Calculated results with some random noise added

4H-SiC [P63mc], Ge on Si's site next to interstitial H by approximate HSE06 → pair binding energy ((Ge_Si–H_i)^- from Ge_Si^0 + H_i^-, positive if bound) -0.09 eV
InGaZnO4 [P2/m], F_i–Sn_In complex, modeled as an ordered alloy by approximate HSE06 (remark: Sn_In–F_i(0) is lower with its parts further apart; Sn_In–F_i can rearrange into a lower defect; F_i can rearrange into a lower defect) → pair binding energy (neutral defects, positive if bound) 2.89 eV
monoclinic HfO2 [P21/c], Si_Hf–S_O complex by approximate HSE06 (remark: some electrons of S_O–Si_Hf(-2) may be the host's own; a level of S_O–Si_Hf may be missing) → (0/2-) transition level below the conduction band 0.49 eV
bixbyite In2O3 [Ia-3], F on O's site next to Ga on In's site by approximate HSE06 → pair binding energy ((F_O–Ga_In)^+ from F_O^+ + Ga_In^0, positive if bound) 0.08 eV
Si, N_Si–Au_Si complex by approximate HSE06 (remark: at or just beyond a band edge in HSE06) → (-/2-) double acceptor level above the valence band 0.81 eV
GaN, V_Ga–Fe_Ga complex by approximate HSE06 → pair binding energy ((Fe_Ga–V_Ga)^0 from Fe_Ga^0 + V_Ga^0, positive if bound) 0.45 eV
hexagonal La2O3 [P-3m1], Al on La's site next to Y on La's site by approximate HSE06 (remark: the host may rearrange around Al_La–Y_La(+1)) → pair binding energy (Fermi level at the host's own trapped hole's level, positive if bound) -0.63 eV
Ge, migration of the Sn_Ge–V_Ge pair, q=-1, unpaired electrons: 1 by approximate r²SCAN (remark: At the lowest form or the saddle a carrier is only weakly bound, and spreads over much of the supercell; The program warned of excitonic_instability at the lowest form or on the highest hop, so an electronic state may not be the lowest) → 3D migration energy barrier Em 1 eV
C [Fd-3m], As on C's site next to Si on C's site by approximate HSE06 → pair binding energy (n-type limit, EF = Ec, positive if bound) -0.68 eV
argutite (GeO2), H_i–F_O complex by approximate HSE06 → pair binding energy ((F_O–H_i)^2+ from F_O^+ + H_i^+, positive if bound) -0.71 eV
α-Al2O3, Mg_Al–Mg_Al complex by approximate HSE06 → pair binding energy (neutral defects, positive if bound) 0.57 eV
zircon-type HfSiO4 [I41/amd], diffusion of interstitial Br, q=-1 by approximate HSE06 (remark: In r2SCAN a form with the displaced host atom further from the guest, or the host further rearranged, lies up to 1.1 eV below the lowest compact form) → barrier to migration in the [0 0 1] direction 0.05 eV
h-BN [P63/mmc], V_N–Mg_B complex by approximate HSE06 → (0/-) acceptor level above the valence band 4.17 eV
GaAs, Se_As–S_As complex by approximate HSE06 (remark: the host may rearrange around S_As–Se_As(0)) → (2+/0) transition level above the valence band 0.79 eV
ordered Hf0.5Zr0.5O2 [Pc], Mg_Hf–C_O complex, modeled as an ordered alloy by approximate HSE06 → (2-/4-) transition level above the valence band 3.58 eV
AlN, Sc_Al–Ga_Al complex by approximate HSE06 → pair binding energy ((Ga_Al–Sc_Al)^0 from Ga_Al^0 + Sc_Al^0, positive if bound) -0.12 eV
zinc-blende Si0.5Ge0.5, V_Ge–Sn_Ge complex, modeled as an ordered alloy by approximate HSE06 (remark: Sn_Ge–v_Ge(0) can rearrange into a lower defect; Sn_Ge–v_Ge(-1) can rearrange into a lower defect) → (0/-) acceptor level below the conduction band 0.42 eV
GaP, V_P–V_Ga complex by approximate HSE06 (remark: the host may rearrange around v_Ga–v_P(-4); v_Ga can rearrange into a lower defect; v_P can rearrange into a lower defect) → pair binding energy ((V_Ga–V_P)^4- from V_Ga^3- + V_P^-, positive if bound) 0.61 eV
α-quartz SiO2 [P3221], As on Si's site next to Sn on Si's site by approximate HSE06 → pair binding energy (EF = Ev + Eg/2, positive if bound) 0.38 eV
Ti [P63/mmc], Au migration by the vacancy mechanism, hcp, on Ti's site, paired with a vacancy of Ti by approximate r²SCAN → migration energy in the (0 0 1) plane 0.77 eV
wurtzite BeO [P63mc], Li on Be's site next to interstitial H by approximate HSE06 → pair binding energy (p-type limit, EF = Ev, positive if bound) 0.34 eV
beta-Ga2O3, H_i–S_O complex by approximate HSE06 → pair binding energy (neutral defects, positive if bound) 0.07 eV
2H-MoS2 [P63/mmc], Ta_Mo–N_S complex by approximate HSE06 → (0/-) acceptor level above the valence band 0.56 eV
alpha-SnO, V_O–Na_Sn complex by approximate HSE06 → pair binding energy (neutral defects, positive if bound) 0.5 eV
InP [F-43m], Sn migration by the interstitial mechanism, zinc-blende, charge 0 by approximate HSE06 → 3D migration energy barrier Em 0.73 eV
bcc Ta [Im-3m], migration of the Au_Ta–V_Ta pair by approximate r²SCAN → 3D migration energy barrier Em 1.71 eV
bulk 2H-WS2 [P63/mmc], migration of the Cl_S–V_S pair, q=+1 by approximate r²SCAN (remark: At the highest saddle the closed shell isn't the lowest electronic state) → migration barrier at least along [1 0 0] 3.16 eV
ZnO, diffusion of interstitial Ar, q=0 by approximate r²SCAN → migration energy in the (0 0 1) plane 0.83 eV
monoclinic ZrO2 [P21/c], V_O–Ge_Zr complex by approximate HSE06 → (0/-) acceptor level above the valence band 3.9 eV
ZnTe, diffusion of interstitial N, q=0, unpaired electrons: 1 by approximate r²SCAN (remark: The search reached its limit of time before it had tried every likely hop, so a lower path is likelier than usual) → 3D migration energy barrier Em 0.92 eV
CaF2 [Fm-3m], Na_Ca–Na_Ca complex by approximate HSE06 → pair binding energy (EF = Ev + Eg/2, positive if bound) -0.58 eV
garnet Y3Al5O12 [Ia-3d], migration of the S_O–V_O pair, q=0 by approximate r²SCAN (remark: At the highest saddle the closed shell isn't the lowest electronic state) → barrier to migration in the [1 -1 -1] direction 3.82 eV